Compound & Space group & Functional & Predicted energy band gap [eV] \\
\hline
PtTlNO₆ & No. 46 & ML-HSE06 & 1.99 \\
IrSi₆₄ & No. 215 & ML-HSE06 & 0.11 \\
NiMg₂₁Se₂₂ & No. 2 & ML-HSE06 & 2.19 \\
MgSr₂Li₂Na₂Si₂N₆ & No. 8 & ML-HSEsol & 3.47 \\
Cd2TeSe & P3m1 & ML-HSE06 & 1.08 \\
Be₄Zr₃La₄As₄O₂₆ & No. 65 & ML-HSE06 & 4.74 \\
Mg3NbN3F & R3m & ML-HSE06 & 0.00 \\
Ca2YCl8 & C2/m & ML-HSE06 & 1.65 \\
In5Sc7O18 & P-31m & ML-HSE06 & 4.30 \\
Rb3KTi2Se6 & Ama2 & ML-DD-r2SCANH with spin-orbit coupling & 2.82 \\
Hg₄LaCa₃Ba₄Ge₄ & No. 74 & ML-HSE06 & 0.00 \\
Si3C2S2 & P-4m2 & ML-HSE06 & 1.30 \\
Cu₂Mn₂HfSe₆ & No. 12 & ML-HSE06 & 0.00 \\
YbAgCl₃ & No. 221 & ML-HSE06 & 1.76 \\
B12H10Cl2N2O6 & P63mc & ML-HSE06 & 5.60 \\
In₂CdTe₆As₃O & No. 155 & ML-HSE06 & 0.45 \\
Os₂SrO₈ & No. 12 & ML-HSE06 & 0.76 \\
Ce₂BaSbN₅ & No. 140 & ML-HSE06 & 2.03 \\
CrY₃Sr₃Te₈ & No. 166 & ML-HSE06 & 0.00 \\
Bi₃PSe₃ & No. 11 & ML-HSE06 & 0.55 \\
YPdCl5 & P-1 & ML-HSE06 & 2.81 \\
BaRbK₄N₅O₁₁ & No. 12 & ML-DD-RSH-CAM with spin-orbit coupling & 6.91 \\
MoBaNBr₅ & No. 4 & ML-HSE06 & 2.09 \\
La₇ThTa₇Si₂Hg₂O₃₆ & No. 2 & ML-QSGW & 5.51 \\
Ni₄LaGe₂ & No. 166 & ML-HSE06 & 0.00 \\
Bi₈Zn₃SrO₂₄ & No. 157 & ML-HSE06 & 1.24 \\
ZnKPO₄ & No. 4 & ML-HSE06 & 5.96 \\
Cr₁₀Tl₆Na₄As₅S₃₀ & No. 2 & ML-HSE06 & 1.04 \\
CdMg₂Se₃ & No. 161 & ML-HSE06 & 2.73 \\
BaY2Se4 & Pnma & ML-G0W0 with spin-orbit coupling & 2.71 \\
U₃NaO₉ & No. 191 & ML-HSE06 & 1.59 \\
Ca2GaNbO6 & C2/m & ML-HSE06 & 5.08 \\